| formula | space group | system | method | remark | result |
|---|---|---|---|---|---|
| ZrO2-doped HfO2 glass (13 mol% ZrO2) | - | - | ML-r²SCAN+rVV10 | a learned potential made the glass | Young's modulus 151 GPa |
| orthorhombic Y6Rh2Sn | Immm, No. 71 | Y and Rh on each other's sites, charge: 0 | ML-r²SCAN | - | energy to exchange two nearby atoms 2.83 eV |
| orthorhombic PbNb2Mo4S12 | Pnnm, No. 58 | - | ML-r²SCAN+rVV10 | - | formation energy -1.05 eV per atom |
| monolayer SnSe on AuAl2(111) | - | - | ML-r²SCAN+rVV10 with HSE06 band edges | this method failed a lab check | electron barrier 0.67 eV |
| trigonal ScTe3PtI7Cl6 | P3m1, No. 156 | neutral vacancy on the Sc sublattice, Sc-rich | ML-r²SCAN+rVV10 | - | formation energy 8.32 eV |
| tetragonal AlNb8B7O32(100) surface | I-42m, No. 121 | - | ML-r²SCAN | - | ionization potential 7.75 eV |
| GaP (110)/BaMg2Bi2 (10-11) junction | - | - | ML-r²SCAN+rVV10 with HSE06 band edges | - | valence offset (film less substrate) -1.24 eV |
| La0.85Ti0.11Si0.04O0.6N0.65 glass | - | - | ML-r²SCAN+rVV10 | a learned potential made the glass | formation energy -2.47 eV/atom |